Learned estimates of DFT results for possibly hypothetical materials

compound  space group  system  theory  remark  result
RbSiS2  P2/m  -  ML-HSE06  -  estimated band gap 3.20 eV
CrSnV3Te8  R3m  -  ML-r2SCAN+rVV10  without LO-TO splitting  top optical phonon 253 cm-1
Sr8Fe4BrCl3O12  P4/nmm  -  ML-DD-r2SCANH with spin-orbit coupling  -  estimated band gap 4.23 eV
ZnPt2  Immm  -  ML-r2SCAN  -  phonon-limited resistivity at 300 K 8.9 μΩ cm
MnRhSe(10-10) surface  P-62m  -  ML-r2SCAN  -  surface energy 0.78 J/m2
NaY13Mg4Zr2C2Rh18  P4/mmm  -  ML-r2SCAN  -  estimated band gap 0.00 eV
SrSi7N10  Pc  native N interstitial  ML-HSE06  further charges may be stable  transition level above valence band (+1/0) 1.62 eV
SrSc2CuSb2  P6_3/mcm  -  ML-PBEsol  -  estimated band gap 0.00 eV